Machine-learning estimates for real and hypothetical materials.

[ML-r2SCAN+rVV10 with HSE06 band edges] hexagonal MoS₂(0001)/cubic LiBr(110) heterojunction: valence band discontinuity ΔEv (positive if higher in the film) = 1.46 eV
[ML-r²SCAN] orthorhombic intermetallic Ti₈VSn₂ [Immm, no. 71]: Drude plasma frequency = 1.61 eV
[ML-r2SCAN+rVV10] triclinic C₆H₈P₁₀O₁₀ [P1̄, no. 2]: CBM effective mass = 2.9 m0
[ML-r²SCAN] (100) tetragonal BaSrAlTaO₆ surface [P4/nmm, no. 129]: surface formation energy = 1.34 J/m2
[ML-r2SCAN+rVV10] a-Si₁₆.₇Hf₁₆.₇O₆₆.₇ (remark: a learned potential made the glass): dens. = 5.55 g cm⁻³
[ML-r2SCAN+rVV10 with HSE06 band edges] PtTe–1L-α-In₂Se₃ (tetrahedral In down) interface (remark: this method failed a lab check): n-SBH = 0.75 eV
[ML-r²SCAN] amorphous ZnGeInOx (Zn:Ge:In = 60:28:12) (remark: a learned potential made the glass): low-frequency dielectric constant = 11.9
[ML-r2SCAN with hybrid band edges] 4H-SiC channel with an a-Ta₀.₆N₀.₄O₂.₁ dielectric (remark: a learned potential made the glass; this method failed a lab check): conduction band discontinuity ΔEc (positive if higher in the insulator) = 0.26 eV